Formula & Theory & W$_{ad}$ (unrelaxed) [J m⁻²] \\
\hline
1L GeS in contact with Cu$_3$Au(111) & ML-r2SCAN+rVV10 & 1.00 \\